Estimated by a model fitted to DFT

Formula & Case & Method & Result \\
\hline
ferroelectric orthorhombic HfO2 & In on the Hf sublattice directly beside the Ta_Hf substitutional defect & surrogate HSE06 & binding energy in the neutral charge state 4.3 eV \\
4H-SiC & 1NN complex of the P-on-Si substitution with the Cu_i defect & ML-predicted HSE06 & neutral-state association energy 1.35 eV \\